Estimates, from a fitted model

# ML-estimated thermal conductivity [W/(m K)]; ML-estimated highest phonon frequency [cm⁻¹]; ML-estimated average volume per atom [Å³]
Ca1.008Mg0.984Co0.0025Zn0.0025Mn0.003Si2O6 = 6.0 1064 10.96
NaAgS = 0.92 239 20.1
ordered AgI0.5Cl0.5 = 0.213 164 27.8
NaLi2SbSe4 = 0.96 348 24.5
Cs3Bi2F6Cl3 = 0.427 429 25.2
LiYH4 = 4.52 1354 9.44
RbLiMgP2O7 = 1.56 1199 13.18
InPTm (space group F-43m) = 15.9 278 23.2